Calculated results with some random noise added

A pair made of a substitutional carbon impurity at the arsenic site and a substitutional tellurium impurity at the arsenic site (C_As–Te_As) in CuAu-I ordered In0.5Ga0.5As (long-range-ordered alloy) was studied in approximate hybrid DFT (HSE06), where its binding energy ((C_As-Te_As)⁰ formed from C_As⁻ + Te_As⁺, positive = bound) equals 0.14 eV.
A pair made of a substitutional indium impurity at the gallium site and a lithium interstitial (In_Ga–Li_i) in wurtzite GaN was studied in approximate hybrid DFT (HSE06), where its binding energy (neutral defects, positive = bound) equals -0.22 eV.
Within approximate hybrid DFT (HSE06), a pair made of a substitutional gallium impurity at the hafnium site and a hydrogen interstitial (Ga_Hf–H_i) in ordered Hf0.5Zr0.5O2 (Pc, #7) (long-range-ordered alloy) is found to have a charge-state transition level (0/2-) referenced to the VBM of 4.19 eV.
Within approximate hybrid DFT (HSE06), a pair made of a substitutional beryllium impurity at the boron site and the boron vacancy (Be_B–V_B) in cubic BAs (F-43m, #216) (remark: at or just beyond a band edge in HSE06) is found to have a charge-state transition level (+/0) referenced to the VBM of -0.34 eV.
Within approximate hybrid DFT (HSE06), a pair made of a substitutional fluorine impurity at the oxygen site and the oxygen vacancy (F_O–V_O) in zircon-type ZrSiO4 (remark: the host may rearrange around F_O(-1)) is found to have a binding energy ((F_O-V_O)²⁻ formed from F_O⁻ + V_O⁻, positive = bound) of 0.47 eV.
Within approximate hybrid DFT (HSE06), a pair made of a substitutional yttrium impurity at the hafnium site and a copper interstitial (Y_Hf–Cu_i) in monoclinic HfO2 (P21/c, #14) is found to have a charge-state transition level (0/2-) under the CBM of 0.6 eV.
A substitutional nitrogen impurity at the oxygen site (N_O) in theta-Al2O3 was studied in approximate hybrid DFT (HSE06), where its charge-state transition level (0/-) referenced to the VBM equals 3.01 eV.
Al migration by the interstitial mechanism in GeO2 (P3121) (α-quartz, charge +3) was studied in approximate hybrid DFT (HSE06), where its Em along [0 0 1] equals 0.45 eV.
A pair made of a substitutional phosphorus impurity at the selenium site and the tungsten vacancy (P_Se–V_W) in 2H-WSe2 (P63/mmc, #194) was studied in approximate hybrid DFT (HSE06) (remark: P_Se–v_W(+1) can rearrange into a lower defect; P_Se–v_W(0) can rearrange into a lower defect; P_Se–v_W can rearrange into a lower defect), where its charge-state transition level (+/0) referenced to the VBM equals -0.44 eV.
Within approximate hybrid DFT (HSE06), a pair made of a substitutional magnesium impurity at the boron site and a substitutional magnesium impurity at the boron site (Mg_B–Mg_B) in h-BN (P63/mmc, #194) (remark: Mg_B–Mg_B(+2) can rearrange into a lower defect; the host may rearrange around Mg_B–Mg_B(+2); the host may rearrange around Mg_B–Mg_B(+1); Mg_B–Mg_B can rearrange into a lower defect) is found to have a charge-state transition level (2+/+) referenced to the VBM of -0.15 eV.
Within approximate DFT (r2SCAN), interstitial aluminum (Al_i) diffusion in β-Ga2O3 (q=+3) is found to have an Em along [0 0 1] of 1.03 eV.
Sc on Zr's site next to a vacancy of O in monoclinic ZrO2 (P21/c) was studied in approximate hybrid DFT (HSE06), where its charge-state transition level (0/-) referenced to the VBM equals 4.57 eV.
A pair made of a substitutional calcium impurity at the aluminum site and a substitutional sulfur impurity at the nitrogen site (Ca_Al–S_N) in wurtzite AlN was studied in approximate hybrid DFT (HSE06), where its binding energy ((Ca_Al-S_N)⁰ formed from Ca_Al⁻ + S_N⁺, positive = bound) equals 0.91 eV.
Within approximate hybrid DFT (HSE06), a pair made of a substitutional hafnium impurity at the lanthanum site and a substitutional nitrogen impurity at the oxygen site (Hf_La–N_O) in hexagonal La2O3 (P-3m1, #164) (remark: the host may rearrange around Hf_La–N_O(+6); Hf_La–N_O(+6) may not be converged; Hf_La–N_O(+5) may not be converged) is found to have a charge-state transition level (6+/5+) referenced to the VBM of 1.59 eV.
A pair made of a substitutional fluorine impurity at the oxygen site and a substitutional tin impurity at the indium site (F_O–Sn_In) in bixbyite In2O3 was studied in approximate hybrid DFT (HSE06), where its binding energy ((F_O-Sn_In)²⁺ formed from F_O⁺ + Sn_In⁺, positive = bound) equals -0.49 eV.
Interstitial argon (Ar_i) diffusion in α-quartz SiO2 (q=0) was studied in approximate DFT (r2SCAN), where its Em along [0 0 1] equals 0.17 eV.
Within approximate DFT (r2SCAN), Be migration by the interstitial mechanism in ZnTe (F-43m) (zinc-blende, charge +2) is found to have a 3D migration energy barrier Em of 0.37 eV.
Within approximate hybrid DFT (HSE06), a pair made of a substitutional boron impurity at the germanium site and a hydrogen interstitial (B_Ge–H_i) in zinc-blende Si0.5Ge0.5 (long-range-ordered alloy) is found to have a charge-state transition level (0/2-) referenced to the VBM of 0.66 eV.
Interstitial bromine (Br_i) diffusion in rock-salt MgO (q=-1) was studied in approximate DFT (r2SCAN), where its 3D migration energy barrier Em equals 1.95 eV.
Within approximate hybrid DFT (HSE06), Bi on Ge's site next to Bi on Ge's site in diamond-cubic Ge (Fd-3m) is found to have a charge-state transition level (2+/0) referenced to the VBM of 0.75 eV.
A pair made of a substitutional zinc impurity at the gallium site and a hydrogen interstitial (Zn_Ga–H_i) in zinc-blende GaAs (F-43m, #216) was studied in approximate hybrid DFT (HSE06), where its binding energy ((Zn_Ga-H_i)⁰ formed from Zn_Ga⁻ + H_i⁺, positive = bound) equals 0.75 eV.
Within approximate hybrid DFT (HSE06), O on C's site next to interstitial F in 4H-SiC (P63mc) is found to have a binding energy (neutral defects, positive = bound) of 4.76 eV.